Rough figures, taken from calculations and perturbed at random

Ti incorporated on the Hf sublattice in HfO₂ (space group Pca2₁) was studied in approximate DFT-HSE06 (remark: the host may rearrange around Ti_Hf(+2)), where its transition level above valence band (+2/+1) equals -0.08 eV.